Estimates only: a machine-learned model predicted what each named method would give, and no value below is a calculation or measurement. Some random noise has been added.

System: the nearest-neighbour configuration of P on a host lattice site and Ba on the Ge sublattice in germanium; functional: estimated HSE06; neutral complex binding energy: 1.6 eV.
In the case of the complex formed when one Mo atom in an interstitial position joins a complex of one vacancy and two B on adjoining lattice sites in silicon, the interstitial detachment energy (cost of moving the added interstitial far from the cluster, all species neutral) from estimated HSE06 is 3.5 eV.
Entry for an extra Ag atom between lattice sites at the buried interface of AuCu-covered Ge(001) (remark: an idealized interface): estimated r2SCAN dopant segregation energy (best interface site relative to the semiconductor interior, negative if the interface is preferred) = -1.59 eV.
For the stepwise interstitial binding energy of an extra Mo atom between lattice sites trapped by the Al4V complex in silicon (remark: all defects neutral), estimated HSE06 yields 2.29 eV.
System: the nearest-neighbour pair of Ba substituting for Si and the Ag_Ge substitutional defect in SiGe, ordered as zinc blende (the real alloy is random); functional: estimated HSE06; defect binding energy (pair and separate parts all uncharged, positive means bound): 2.1 eV.
Density functional theory with estimated r2SCAN puts the relaxed separation work for Sn(100) on ZrN(110) (rock salt structure) with a sheet density of 7.3e14 Cl atoms per cm² between them (remark: not checked against measurements) at 0.01 J/m².
The table lists the estimated HSE06 defect binding energy (pair and separate parts all uncharged, positive means bound) for substitutional As on the O site next to Li at an interstitial site in LaAlO3 (R-3c) as 3.7 eV.
If estimated r2SCAN is used for a layer of Sn(100) on a substrate of MoB2(10-14) (rhombohedral MoB2 structure) with 1.4e15 atoms/cm² of Ti sandwiched between them (remark: not checked against measurements), the resulting separation energy per unit area (after relaxation, impurity kept on the side that minimizes the energy) is 2.9 J/m2.
At the estimated HSE06 level, the binding energy (energy released when two neutral defects form a neutral pair) for the Sc-on-Si substitution adjacent to a single In atom replacing Ge in SiGe is 0.3 eV.
With the estimated HSE06 functional, the binding energy (drop in energy from two distant neutral defects to one neutral pair) for Re substituting for Si next to a single Mn atom replacing Si in SiGe (F-43m) works out to 0.74 eV.
